Properties predicted by machine learning for real and hypothetical materials

formula, theory, Schottky barrier to the conduction band [eV]
CuAu(101) in contact with β-gallia-type alumina(100), ML-r2SCAN+rVV10 with HSE06 band edges, 3.12
CuAu(101) on Si3N4(0001) (α-silicon nitride structure), ML-r2SCAN+rVV10 with HSE06 band edges, 4.20
tin(100) in contact with strontium fluoride (111), ML-r2SCAN+rVV10 with HSE06 band edges, 3.61
aluminum(001) in contact with yttrium oxide (110), ML-r2SCAN+rVV10 with HSE06 band edges, 1.54
ruthenium(0001) in contact with yttrium fluoride (010), ML-r2SCAN+rVV10 with HSE06 band edges, 3.81
In(101) on NaTaO3(001) (orthorhombic perovskite structure), ML-r2SCAN+rVV10 with HSE06 band edges, 0.05
copper(001) in contact with beryllium oxide (101̄0), ML-r2SCAN+rVV10 with HSE06 band edges, 5.17
aluminum(111) in contact with lithium niobate (112̄0), ML-r2SCAN+rVV10 with HSE06 band edges, 0.59
indium(101) in contact with magnesium fluoride (101), ML-r2SCAN+rVV10 with HSE06 band edges, 2.68
iridium(001) in contact with lead tungstate (101), ML-r2SCAN+rVV10 with HSE06 band edges, 2.37
Rh(001) on YAlO3(001) (orthorhombic perovskite structure), ML-r2SCAN+rVV10 with HSE06 band edges, 3.89
Mg(0001) on C(001) (diamond structure), ML-r2SCAN+rVV10 with HSE06 band edges, 4.31
iridium(111) in contact with Sr-terminated strontium stannate (010), ML-r2SCAN+rVV10 with HSE06 band edges, 0.92
tantalum(110) in contact with β-gallia-type gallium oxide (010), ML-r2SCAN+rVV10 with HSE06 band edges, 0.47
tungsten(110) in contact with yttrium oxide (110), ML-r2SCAN+rVV10 with HSE06 band edges, 1.78
thallium(0001) in contact with corundum-type indium oxide (011̄2), ML-r2SCAN+rVV10 with HSE06 band edges, -0.17
gallium(010) in contact with beryllium aluminate (100), ML-r2SCAN+rVV10 with HSE06 band edges, 4.61
lead(001) in contact with diamond-type carbon(110), ML-r2SCAN+rVV10 with HSE06 band edges, 4.09
zinc(0001) in contact with tungsten trioxide (1̄01), ML-r2SCAN+rVV10 with HSE06 band edges, 0.11
zirconium(0001) in contact with diamond-type carbon(110), ML-r2SCAN+rVV10 with HSE06 band edges, 4.17
antimony(0001) in contact with magnesium titanate (0001), ML-r2SCAN+rVV10 with HSE06 band edges, 2.99
cobalt(0001) in contact with aluminum fluoride (112̄0), ML-r2SCAN+rVV10 with HSE06 band edges, 2.21
nickel monoaluminide (110) in contact with calcium carbonate (101̄4), ML-r2SCAN+rVV10 with HSE06 band edges, 3.44
rhodium(001) in contact with yttrium orthovanadate (110), ML-r2SCAN+rVV10 with HSE06 band edges, 0.69